Surrogate-model predictions

[ML-r²SCAN+rVV10] CuAl₂(110) (I4/mcm) on GaSb(111)A (F-43m) (remark: this method failed a lab check: work of separation): work of separation = 1.56 J/m²
[ML-r²SCAN+rVV10] Cu(100) (Fm-3m) on ZnAs(001) (Pbca) (remark: this method failed a lab check: work of separation): work of separation = 1.8 J/m²